ML-DFT-r2SCAN gives Cu2ZnSiS4 [P21/m] an electronic contribution to the dielectric constant from r2SCAN of 6.62.
ML-r2SCAN+rVV10 predicts that SrCaN [P4/m] has a B0 of 34.9 GPa.
ML-r2SCAN+rVV10 with HSE06 band edges gives a Ni3C(11-23) (R-3c)/YCuS2(100) (Pnma) stack, lattice match 2 (remark: this method failed a lab check) a Schottky barrier Φn of 0.98 eV.
ML-DFT-r2SCAN predicts that tetragonal Fe3RhY [I4mm] has a modulus of rigidity (G) of 42.5 GPa.
ML-r2SCAN+rVV10 with HSE06 band edges gives Im-3m W(100) on Pmc21 ScAlN2(010) [wurtzite (10-10)] (remark: this method failed a lab check) a Schottky barrier Φn of 1.57 eV.
ML-DFT-r2SCAN gives a Be3Mo/a-SiO2 gate stack (remark: a learned potential made the glass) an unrelaxed W_sep of 2.18 J/m2.
ML-r2SCAN+rVV10 gives Pd(001) on W2C(111) (ζ-Fe2N structure) (remark: this method failed a lab check) a work of separation W_sep of 4.18 J/m2.
ML-HSE06 + SOC gives the interface of Ga0.5Al0.5As with Cd0.4375Zn0.5625S (substrate: GaAs(110)) (remark: this method failed a lab check) a conduction-band offset (Zn0.5625Cd0.4375S minus Al0.5Ga0.5As) of -0.70 eV.
ML-DFT-r2SCAN predicts that orthorhombic F6HgNi2 [Immm] has a CBM effective mass of 0.54 m0.
ML-DFT-r2SCAN gives cubic CuLu2Sb2Se10V2Zn [P-43m] a predicted band gap of 0.12 eV.
ML-r2SCAN+rVV10 predicts that non-crystalline InSiAlOx (In:Si:Al = 53:33:14) (remark: a learned potential made the glass) has an elastic modulus of 95 GPa.
ML-DFT-HSE06 gives tetragonal HfO8Pb2Zn3 [P42/mnm] a predicted band gap of 1.61 eV.